Surrogate-model predictions

compound & space group & case & method & activation energy for migration [eV] \\
\hline
SnO & P4/nmm & W migration by the interstitial mechanism, tetragonal, charge +6 & estimated r2SCAN & 1.63 \\